Q: What does ML-DFT (r2SCAN) give for La3Au [P4/mmm, No. 123]?
A: The permittivity at 633 nm (ε1) is -13.8.

Task: estimate the ML-DFT (r2SCAN) result for Ni2IrZn8 [Cmmm, No. 65].
Answer: permittivity at 633 nm (ε1) -7.8

Task: estimate the ML-DFT (r2SCAN) result for Hf2Nb9Tc [P4/mmm, No. 123].
Answer: permittivity at 633 nm (ε1) -6.3

Task: estimate the ML-DFT (r2SCAN) result for Ca2Au3Zn4Ni [P-4m2, No. 115].
Answer: permittivity at 633 nm (ε1) -14.5

Q: What does ML-DFT (r2SCAN) give for Cr2RhB2 [Immm, No. 71]?
A: The permittivity at 633 nm (ε1) is 3.5.

Task: estimate the ML-DFT (r2SCAN) result for Sr2Pd2Mg [Immm, No. 71].
Answer: permittivity at 633 nm (ε1) -5.1

Q: What does ML-DFT (r2SCAN) give for YPt2Mn3 [P4/mmm, No. 123]?
A: The permittivity at 633 nm (ε1) is -1.1.

Q: What does ML-DFT (r2SCAN) give for La4SbS3 [Cmmm, No. 65]?
A: The permittivity at 633 nm (ε1) is 2.0.

Q: What does ML-DFT (r2SCAN) give for Nb2Rh2In [P4/mbm]?
A: The permittivity at 633 nm (ε1) is 5.6.

Task: estimate the ML-DFT (r2SCAN) result for Mg3Si2Pd2O [I-42d].
Answer: permittivity at 633 nm (ε1) -3.0

Q: What does ML-DFT (r2SCAN) give for Ta4Zn5Au2 [C2/m, No. 12]?
A: The permittivity at 633 nm (ε1) is -0.4.

Task: estimate the ML-DFT (r2SCAN) result for Sn5As4Se [C2/m].
Answer: permittivity at 633 nm (ε1) -5.6

Q: What does ML-DFT (r2SCAN) give for Mn3Hf [Pm-3n, No. 223]?
A: The permittivity at 633 nm (ε1) is 0.5.

Q: What does ML-DFT (r2SCAN) give for ordered Ta0.5Nb4.5Ti6Fe [P2/m, No. 10]?
A: The permittivity at 633 nm (ε1) is -4.4.

Task: estimate the ML-DFT (r2SCAN) result for ScHfRuLa [F-43m, No. 216].
Answer: permittivity at 633 nm (ε1) 2.5

Task: estimate the ML-DFT (r2SCAN) result for La3Rh2Zn4 [C2/m, No. 12].
Answer: permittivity at 633 nm (ε1) -4.2